## P-3m1 Mg3Sb2(0001)/F-43m GaAs(111)A heterostructure, fit 2
ML-r2SCAN+rVV10 with HSE06 band edges results
conduction-band edge of the film above that of the substrate: -0.62 eV

## In2TaO5 (space group P2/c)
ML-r2SCAN meta-GGA results
elastic stiffness C13: 107 GPa

## Ba2CoTe6Rh3 (space group I-4)
ML-r2SCAN+rVV10 results
imaginary dielectric function ε2 (interband only) at 1 eV: 17.7

## LaGeSbO6 (space group P-31c)
ML-r2SCAN meta-GGA results
dimensionless Fröhlich coupling strength for electrons: 2.32

## amorphous Te45In41Se14
ML-r2SCAN+rVV10 results
remark: a learned potential made the glass
mean bond length: 2.793 Å

## Dy4Zn2Ge2As2S15 (space group R-3)
ML-r2SCAN+rVV10 results
remark: 4f levels left out
predicted direct-gap volume deformation potential aV: 0.77 eV

## NaF2 (space group I4/mmm)
ML-r2SCAN+rVV10 shifted to the HSE06 gap results
predicted absorption onset relative to the band gap: 0.080 eV

## C12H10Br4O3 (space group P21)
ML-HSE06 hybrid DFT results
predicted band gap in the presence of spin-orbit coupling: 4.28 eV

## In0.125Al0.875As/In0.125Ga0.875As0.75P0.25 heterojunction, coherently strained to (001)-oriented GaAs
ML-HSE06 with spin–orbit coupling results
predicted band gap Eg of the first layer: 1.86 eV

## LiZr2TiGePO11 (space group Imm2)
ML-r2SCAN shifted to the HSE06 gap results
energy at which direct absorption first reaches 10 per micrometre: 5.23 eV

## Cs6KFe2Re3F22 (space group C2/c)
ML-r2SCAN+U shifted to the HSE06 gap results
birefringence in the long-wavelength limit: 0.0116

## Fm-3m Ac(111) on R-3 ZnPtF6(01-12)
ML-r2SCAN+rVV10 results
minimum interfacial distance: 2.24 Å

## Cd2Nb2O7 (space group Fd-3m)
ML-r2SCAN meta-GGA results
total IR intensity: 19726 km/mol

## Sr2RhPd3Hf4 (space group P-4m2)
ML-r2SCAN meta-GGA results
DFT+SOC formation energy: -0.52 eV/atom

## RbTbSiS4 (space group P212121)
ML-r2SCAN+rVV10 and r2SCAN results
frequency ω of the strongest infrared-active mode: 497 cm⁻¹

## La2MnIn8 (space group P4/mmm)
ML-r2SCAN meta-GGA results
DFT+SOC formation energy: -0.45 eV/atom

## Ca12Ta3VO24 (space group P4_2/nmc)
ML-r2SCAN meta-GGA results
pressure coefficient of the band gap dE_g/dP: -6 meV/GPa

## Tl3AlSe3 (space group P2_1/m)
ML-r2SCAN+rVV10 results
energy separation between the two highest valence bands: 0.153 eV

## CaV2F12 (space group P-1), T/K = 300
ML-r2SCAN+rVV10 results
median free path ℓ of the phonons that carry heat: 2.58 nm

## (001)-oriented Ni2CuWO6 surface (space group I4/m)
ML-r2SCAN meta-GGA results
predicted band gap energy at the crystal face: 0.78 eV

## La2Pt9Au (space group P4/mmm)
ML-r2SCAN meta-GGA results
width of the hyperbolic region: 0.000 eV

## La3CuBi6As4Pd (space group R-3m)
ML-r2SCAN meta-GGA results
predicted band gap in the presence of spin-orbit coupling: 0.00 eV

## orthorhombic Cu4SnS4
ML-r2SCAN meta-GGA results
absolute DOS spin polarization at EF: 3.7 %

## Y2GeMoO8 (space group Cmmm)
ML-r2SCAN shifted to the HSE06 gap results
n(0): 2.17